1. KIn(SeO3)2 (100) (space group #62), from the bulk band edges: ML-HSE ionization potential 7.4 eV
2. Cd7ZnSe8 (110) (space group #216), from the bulk band edges: ML-r²SCAN+rVV10 ionization potential 6.0 eV
3. Na3HSe2O8 (space group C2/c), (001) surface, from the bulk band edges: ML-r²SCAN ionization potential 7.1 eV
4. BeO (space group P63mc), (11-20) surface, from the bulk band edges: ML-r²SCAN ionization potential 7.7 eV
5. Rb2NaTlO3 (space group P21/c), (001) surface, from the bulk band edges: ML-HSE ionization potential 4.6 eV
6. SrZr4(AsO4)6 (10-10) (space group #148), from the bulk band edges: ML-r²SCAN ionization potential 8.4 eV
7. ScAsTe3 (10-2) (space group #11), from the bulk band edges: ML-HSE ionization potential 5.3 eV
8. GaYO3 (10-14) (space group #167), from the bulk band edges: ML-r²SCAN ionization potential 7.1 eV
9. NaHg(SO4)F (110) (space group #15), from the bulk band edges: ML-HSE ionization potential 8.4 eV
10. C14H20Se4 (10-1) (space group #14), from the bulk band edges: ML-HSE ionization potential 5.2 eV
11. CaBiClF4 (space group Pbcm), (010) surface, from the bulk band edges: ML-r²SCAN+U ionization potential 8.0 eV
12. Rb2B12F12 (010) (space group #15), from the bulk band edges: ML-HSE ionization potential 7.1 eV